Surrogate-model predictions for real and hypothetical materials

1. Cmcm DyCl3(001) on F-43m VFeSb(110): ML-r2SCAN+rVV10 (remark: this method failed a lab check) work of separation 0.57 J m⁻²
2. Pm-3m YZn (100)/I-42d ZnSnAs<sub>2</sub> (101) junction: ML-r2SCAN+rVV10 (remark: this method failed a lab check) work of separation 2.55 J m⁻²
3. R-3m Ba<sub>2</sub>NF (10-11)/Pm-3m CoGa (110) junction: ML-r2SCAN+rVV10 (remark: this method failed a lab check) work of separation 0.90 J m⁻²
4. Fm-3m KI (100)/Pa-3 SrN<sub>2</sub>O<sub>6</sub> (111) junction: ML-r2SCAN+rVV10 (remark: this method failed a lab check) work of separation 0.20 J m⁻²
5. C2/c Bi<sub>2</sub>Se<sub>3</sub>O<sub>10</sub> (11-1)/F-43m ScPtSb (110) junction: ML-r2SCAN+rVV10 (remark: this method failed a lab check) work of separation 1.29 J m⁻²
6. R-3m CaCN2(01-12) on Fm-3m CoSi2(111): ML-r2SCAN+rVV10 (remark: this method failed a lab check) work of separation 1.04 J m⁻²
7. Fm-3m ThO<sub>2</sub> (111)/Pnma BiF<sub>3</sub> (101) junction: ML-r2SCAN+rVV10 (remark: this method failed a lab check) work of separation 1.10 J m⁻²
8. P6/mmm ZrB2(11-20) on I-42d AgAlSe2(110): ML-r2SCAN+rVV10 (remark: this method failed a lab check) work of separation 1.92 J m⁻²
9. I-42m Cu<sub>2</sub>CdGeSe<sub>4</sub> (001)/Fm-3m Cu (100) junction, fit 3: ML-r2SCAN+rVV10 (remark: this method failed a lab check) work of separation 1.47 J m⁻²
10. Pnma Ca<sub>2</sub>GeO<sub>4</sub> (100)/I4mm BaSrTi<sub>2</sub>O<sub>6</sub> (100) [perovskite (110)] junction: ML-r2SCAN+rVV10 (remark: this method failed a lab check) work of separation 1.06 J m⁻²
11. Pa-3 FeS<sub>2</sub> (100)/Fm-3m MgO (100) junction: ML-r2SCAN+rVV10 (remark: this method failed a lab check) work of separation 0.47 J m⁻²
12. P63/mmc La(0001) on Pm-3m ScPt3(100): ML-r2SCAN+rVV10 (remark: this method failed a lab check) work of separation 4.31 J m⁻²
13. Fm-3m ZrO<sub>2</sub> (110)/Pnma InSbS<sub>3</sub> (001) junction: ML-r2SCAN+rVV10 (remark: this method failed a lab check) work of separation 0.57 J m⁻²
14. P2<sub>1</sub>/m HfS<sub>3</sub> (001)/Fd-3m Si (111) junction, fit 3: ML-r2SCAN+rVV10 (remark: this method failed a lab check) work of separation 1.22 J m⁻²
15. P6/mmm BaAg<sub>5</sub> (0001)/R-3c Ga<sub>2</sub>O<sub>3</sub> (01-12) junction: ML-r2SCAN+rVV10 (remark: this method failed a lab check) work of separation 1.29 J m⁻²
16. F-43m AlAs (110)/R-3m BaSiF<sub>6</sub> (10-10) junction: ML-r2SCAN+rVV10 (remark: this method failed a lab check) work of separation 0.44 J m⁻²
17. Pa-3 MgSe<sub>2</sub> (100)/Fm-3m CaSe (100) junction: ML-r2SCAN+rVV10 (remark: this method failed a lab check) work of separation 0.43 J m⁻²
18. Pm-3m ZrIr<sub>3</sub> (111)/P2<sub>1</sub> Te<sub>2</sub>O<sub>5</sub> (001) junction: ML-r2SCAN+rVV10 (remark: this method failed a lab check) work of separation 2.14 J m⁻²
19. Pnma TcP3(100) on P4132 Ta3Al2C(100): ML-r2SCAN+rVV10 (remark: this method failed a lab check) work of separation 3.52 J m⁻²
20. Fm-3m LiF (100)/Fm-3m Au (111) junction: ML-r2SCAN+rVV10 (remark: this method failed a lab check) work of separation 0.46 J m⁻²
21. Fm-3m PtIn<sub>2</sub> (111)/P6<sub>3</sub>/mmc Mg (10-10) junction: ML-r2SCAN+rVV10 (remark: this method failed a lab check) work of separation 1.59 J m⁻²
22. F-43m InAs(100) on Pnma YCrO3(110): ML-r2SCAN+rVV10 (remark: this method failed a lab check) work of separation 1.04 J m⁻²
23. P4/nmm LaSF (001)/I-42d AgAlTe<sub>2</sub> (101) junction: ML-r2SCAN+rVV10 (remark: this method failed a lab check) work of separation 0.36 J m⁻²
24. P2<sub>1</sub>/m NbSe<sub>3</sub> (001)/P4<sub>2</sub>/nmc ZrO<sub>2</sub> (001) junction: ML-r2SCAN+rVV10 (remark: this method failed a lab check) work of separation 0.40 J m⁻²